Estimated by a model fitted to DFT

formula & symmetry & system & theory & result \\
\hline
BN & F-43m & F on N's site next to W on B's site & estimated HSE & binding energy of the complex for F$_\text{N}^{••}$ + W$_\text{B}^{•}$ -> (F$_\text{N}$-W$_\text{B}$)$^{•••}$ (isolated defects minus complex) -0.54 eV \\
diamond-cubic Ge & Fd-3m & interstitial Mn next to interstitial Na & estimated HSE & binding energy of the complex for neutral defects (isolated defects minus complex) 0.29 eV \\
C (carbon) & Fd-3m & Te$_\text{C}$–P$_\text{C}$ center & surrogate HSE & binding energy of the complex for p-type limit, E$_{F}$ = E$_{v}$ (isolated defects minus complex) -3.57 eV \\
HfO$_{2}$ (hafnium(IV) oxide) & Pca2$_{1}$ & Lu$_\text{Hf}$–Ca$_\text{Hf}$ center & estimated HSE & binding energy of the complex for Ca$_\text{Hf}^{×}$ + Lu$_\text{Hf}^{•}$ + h⁺ -> (Ca$_\text{Hf}$-Lu$_\text{Hf}$)$^{••}$ (isolated defects minus complex) 0.87 eV \\
wurtzite AlN & P63mc & Be on Al's site next to W on Al's site & ML-estimated HSE & binding energy of the complex for Be$_\text{Al}$′ + W$_\text{Al}^{×}$ -> (Be$_\text{Al}$-W$_\text{Al}$)′ (isolated defects minus complex) 0.16 eV \\
rhombohedral perovskite lanthanum aluminium oxide & - & Va$_\text{Al}$–C$_\text{O}$ center & ML-estimated HSE & binding energy of the complex for C$_\text{O}$′ + Va$_\text{Al}$′′′ -> (C$_\text{O}$-Va$_\text{Al}$)′′′′ (isolated defects minus complex) -0.52 eV \\
bixbyite yttrium sesquioxide & - & Mn$_\text{i}$–Ta$_\text{Y}$ center & ML-HSE & binding energy of the complex for Ta$_\text{Y}^{×}$ + Mn$_\text{i}$′ -> (Ta$_\text{Y}$-Mn$_\text{i}$)′ (isolated defects minus complex) 0.94 eV \\
4H-carborundum & P6$_{3}$mc & Mn$_\text{i}$–Cu$_\text{i}$ center & ML-HSE & binding energy of the complex for Cu$_\text{i}^{•}$ + Mn$_\text{i}^{×}$ -> (Cu$_\text{i}$-Mn$_\text{i}$)$^{•}$ (isolated defects minus complex) 0.71 eV \\
alpha-quartz SiO2 & P3221 & interstitial K next to interstitial Na & ML-HSE & binding energy of the complex for neutral defects (isolated defects minus complex) 3.65 eV \\
monoclinic zirconium(IV) oxide & P2$_{1}$/c & Si$_\text{Zr}$–P$_\text{O}$ center & ML-HSE & binding energy of the complex for Fermi level at the host's own trapped hole's level (isolated defects minus complex) 1.9 eV \\
InGaZnO$_{4}$ (indium gallium zinc oxide) & P2/m & Zr$_\text{Ga}$–Al$_\text{Ga}$ center, alloy in an ordered configuration & ML-HSE & binding energy of the complex for n-type limit, E$_{F}$ = E$_{c}$ (isolated defects minus complex) 0.08 eV \\
wurtzite gallium mononitride & - & F$_\text{i}$–As$_\text{N}$ center & ML-HSE & binding energy of the complex for neutral defects (isolated defects minus complex) 0.71 eV \\
hexagonal lanthanum sesquioxide & - & H$_\text{i}$–P$_\text{O}$ center & ML-estimated HSE & binding energy of the complex for P$_\text{O}$′ + H$_\text{i}^{•}$ -> (P$_\text{O}$-H$_\text{i}$)$^{×}$ (isolated defects minus complex) 1.23 eV \\
bixbyite diindium trioxide & Ia-3 & O$_\text{In}$–K$_\text{In}$ center & ML-HSE & binding energy of the complex for K$_\text{In}$′ + O$_\text{In}^{•}$ -> (K$_\text{In}$-O$_\text{In}$)$^{×}$ (isolated defects minus complex) 2.41 eV \\
alpha-Al2O3 & R-3c & Fe on Al's site next to W on Al's site & estimated HSE & binding energy of the complex for p-type limit, E$_{F}$ = E$_{v}$ (isolated defects minus complex) -1.7 eV \\
β-Si3N4 & P63/m & Ge on Si's site next to P on Si's site & ML-estimated HSE & binding energy of the complex for Ge$_\text{Si}$′′ + P$_\text{Si}$′′′ -> (Ge$_\text{Si}$-P$_\text{Si}$)′′′′′ (isolated defects minus complex) -1.52 eV \\
zincite (zinc monoxide) & - & Sn$_\text{Zn}$–Be$_\text{Zn}$ center & ML-estimated HSE & binding energy of the complex for Be$_\text{Zn}^{×}$ + Sn$_\text{Zn}^{•}$ -> (Be$_\text{Zn}$-Sn$_\text{Zn}$)$^{•}$ (isolated defects minus complex) 0.18 eV \\
tetragonal strontium titanium trioxide & I4/mcm & Na$_\text{Sr}$–Be$_\text{Sr}$ center & ML-HSE & binding energy of the complex for Be$_\text{Sr}^{•}$ + Na$_\text{Sr}$′ -> (Be$_\text{Sr}$-Na$_\text{Sr}$)$^{×}$ (isolated defects minus complex) -0.04 eV \\
zinc-blende GaAs & F-43m & Ge on Ga's site next to Hf on Ga's site & ML-predicted HSE & binding energy of the complex for Ge$_\text{Ga}^{•}$ + Hf$_\text{Ga}^{•}$ + 2 e⁻ -> (Ge$_\text{Ga}$-Hf$_\text{Ga}$)$^{×}$ (isolated defects minus complex) -0.24 eV \\
argutite (germanium(IV) oxide) & - & P$_\text{Ge}$–Cl$_\text{O}$ center & estimated HSE & binding energy of the complex for E$_{F}$ = E$_{v}$ + E$_{g}$/2 (isolated defects minus complex) -0.45 eV \\
tungstenite (tungsten(IV) sulfide) & P6$_{3}$/mmc & Te$_\text{S}$–Fe$_\text{W}$ center & ML-HSE & binding energy of the complex for Fe$_\text{W}^{×}$ + Te$_\text{S}^{×}$ -> (Fe$_\text{W}$-Te$_\text{S}$)$^{×}$ (isolated defects minus complex) 0.07 eV \\
diamond cubic Si & Fd-3m & vacancy of Si next to interstitial Be & surrogate HSE & binding energy of the complex for Va$_\text{Si}^{×}$ + Be$_\text{i}^{•}$ -> (Va$_\text{Si}$-Be$_\text{i}$)$^{•}$ (isolated defects minus complex) 2.18 eV \\
HfSiO$_{4}$ (hafnium(IV) silicate) & I4$_{1}$/amd & Sn$_\text{Si}$–Si$_\text{Hf}$ center & surrogate HSE & binding energy of the complex for Si$_\text{Hf}$′′ + Sn$_\text{Si}^{×}$ -> (Si$_\text{Hf}$-Sn$_\text{Si}$)′′ (isolated defects minus complex) 1.07 eV \\
HfZrO$_{4}$ (hafnium zirconate) & Pc & N$_\text{i}$–Y$_\text{Zr}$ center, alloy in an ordered configuration & surrogate HSE & binding energy of the complex for Y$_\text{Zr}$′ + N$_\text{i}^{•••}$ -> (Y$_\text{Zr}$-N$_\text{i}$)$^{••}$ (isolated defects minus complex) 0.79 eV \\